This document contains no calculations or measurements, only machine-learned estimates of what each named method would give. Some random noise has been added.

For the E<sub>bind</sub> (energy released on pairing) for neutral defects for the vacancy–P complex (Vac<sub>Cu</sub>–P<sub>O</sub>) in copper(I) oxide (Cu<sub>2</sub>O) (Pn-3m, No. 224), the ML-predicted HSE06 value is about 0.5 eV.
According to ML-predicted r²SCAN, the interfacial dopant segregation energy for an extra H atom between lattice sites at the junction of CuSe2 (relaxed from COD 4105298) and Ge (111) (remark: an idealized interface) equals -0.40 eV.
For a system consisting of a Nb interstitial defect next to a Ba-for-B substitution in cubic boron arsenide, the ML-predicted HSE06 binding energy E_b for neutral pair from neutral constituents (energy cost of separating the pair) is 2.5 eV.
Evaluating the segregation energy (energy change on moving the dopant from inside the semiconductor to its most stable interface site) for Te at a site normally held by Si at the interface between AuAl2 and SiGe (001) (remark: an idealized interface) with ML-predicted r²SCAN gives -2.26 eV.
[ML-predicted HSE06] The pairing energy (positive means attraction) for neutral defects for a complex of a Ta-for-Y substitution and a vacant O site in cubic yttria is 0.3 eV.
System: the interface between Al (111) and MgB-terminated MgB2 (10-14) (aluminium diboride structure) containing 2.9 atoms/nm² of H (remark: this method has passed no lab check, and failed one on pairs that react); functional: ML-predicted r2SCAN+rVV10; impurity-modified work of separation: 1.61 J m⁻².
Based on ML-predicted r²SCAN, the solute segregation energy (energy with the dopant at its preferred interface site less that with it in the semiconductor) for a substitutional Sn atom at the junction of HfSiO4 and Si (001) (remark: an idealized interface; a learned potential made the glass) is estimated at -0.1 eV.
The ML-predicted HSE06 pair binding energy for neutral pair from neutral constituents (positive if bound) for interstitial Li next to interstitial Mo in 2H-WS2 (P63/mmc) is 0.9 eV.
For Hf (0001) in contact with Ta2C (01-11) (anti-CdI2 structure) across an interface containing a sheet density of 4.8e14 F atoms per cm² (remark: not checked against measurements), the relaxed separation work expected from ML-predicted r²SCAN is about 2.1 J m⁻².
